Surrogate-model predictions

surrogate HSE06 predicts that Sb on Si's site next to interstitial Na in alpha-quartz SiO2 (P3221) (remark: shallow levels aren't counted) has a trap level E_t − E_v (+/0) of 3.45 eV.

ML-estimated HSE06 predicts that Mg on In's site next to P on In's site in bixbyite In2O3 (Ia-3) (remark: shallow levels aren't counted) has a trap level E_t − E_v (2+/+) of 0.5 eV.

ML-predicted HSE06 predicts that a complex of La on the W site and a vacant S site (LaW–VS) in tungstenite (tungsten disulfide) (P63/mmc) (remark: shallow levels aren't counted) has a trap level E_t − E_v (-/2-) of 0.9 eV.

estimated HSE06 gives B on Al's site next to interstitial N in zinc-blende AlAs (F-43m) (remark: shallow levels aren't counted) a trap level E_t − E_v (0/-) of 0.88 eV.

ML-estimated HSE06 gives interstitial N next to interstitial N in monoclinic HfO2 (P21/c) (remark: shallow levels aren't counted) a trap level E_t − E_v (4-/6-) of 4.27 eV.

ML-predicted HSE06 gives a complex of Hf on the Zn site and Fe at an interstitial site (Hf(Zn)–Fe(i)) in wurtzite zinc oxide (P63mc) (remark: shallow levels aren't counted) a trap level E_t − E_v (4+/3+) of 0.62 eV.

ML-estimated HSE06 gives a complex of Br on the O site and Cl on the O site (BrO–ClO) in sapphire (alumina) (remark: shallow levels aren't counted) a trap level E_t − E_v (2+/0) of 6.95 eV.

estimated HSE06 predicts that a complex of As on the S site and Cu on the Zn site (AsS–CuZn) in zincblende zinc sulfide (remark: shallow levels aren't counted) has a trap level E_t − E_v (0/-) of 1.17 eV.

ML-estimated HSE06 gives a complex of Be on the Si site and vanadium on the Si site in 4H-silicon carbide (P63mc) (remark: shallow levels aren't counted) a trap level E_t − E_v (0/-) of 0.65 eV.

estimated HSE06 gives a complex of Ta on the Zr site and Cr at an interstitial site (Ta(Zr)–Cr(i)) in m-zirconia (remark: shallow levels aren't counted) a trap level E_t − E_v (0/-) of 4.79 eV.

surrogate HSE06 predicts that a vacancy of Mg next to interstitial Co in MgO (Fm-3m) (remark: shallow levels aren't counted) has a trap level E_t − E_v (+/0) of 1.75 eV.

ML-HSE06 predicts that a complex of Mg on the Ga site and Sn on the Ga site (MgGa–SnGa) in IGZO (InGaZnO4) (P2/m) (an ordered alloy) (remark: shallow levels aren't counted) has a trap level E_t − E_v (+/0) of 0.07 eV.

surrogate HSE06 predicts that a complex of Al on the Ti site and Co at an interstitial site (Al(Ti)–Co(i)) in rutile titanium dioxide (P42/mnm) (remark: shallow levels aren't counted) has a trap level E_t − E_v (0/-) of 3.12 eV.

surrogate HSE06 gives Mo on Ga's site next to interstitial Mn in wurtzite GaN (P63mc) (remark: shallow levels aren't counted) a trap level E_t − E_v (0/-) of 3.18 eV.

surrogate HSE06 gives a complex of Na on the B site and H at an interstitial site (Na(B)–H(i)) in c-boron arsenide (remark: shallow levels aren't counted) a trap level E_t − E_v (+/0) of 0.41 eV.

ML-estimated HSE06 gives Ga on Al's site next to interstitial Co in wurtzite AlN (P63mc) (remark: shallow levels aren't counted) a trap level E_t − E_v (3+/2+) of 0.16 eV.

ML-HSE06 predicts that a complex of Be on the La site and N on the O site (BeLa–NO) in hexagonal lanthanum oxide (remark: shallow levels aren't counted) has a trap level E_t − E_v (6+/4+) of 0.93 eV.

ML-estimated HSE06 gives a complex of W on the Zr site and Cr at an interstitial site (W(Zr)–Cr(i)) in ordered Hf0.5Zr0.5O2 (Pc) (an ordered alloy) (remark: shallow levels aren't counted) a trap level E_t − E_v (+/0) of 3.73 eV.

ML-predicted HSE06 predicts that a complex of Sb on the Mo site and a vacant Mo site (SbMo–VMo) in 2H-molybdenum disulfide (P63/mmc) (remark: shallow levels aren't counted) has a trap level E_t − E_v (2-/3-) of 1.2 eV.

ML-HSE06 predicts that a complex of Te on the Se site and H at an interstitial site (Te(Se)–H(i)) in 2H-tungsten diselenide (remark: shallow levels aren't counted) has a trap level E_t − E_v (+/0) of 1.36 eV.

estimated HSE06 gives a complex of Fe on the Be site and Lu on the Be site (FeBe–LuBe) in wurtzite beryllium oxide (remark: shallow levels aren't counted) a trap level E_t − E_v (0/-) of 7.35 eV.